# Surrogate-model predictions for materials that may not exist

At the ML-DFT-r2SCAN level, a PtTe/GaAs(100) Schottky junction shows an interfacial energy σ of 0.58 J m⁻².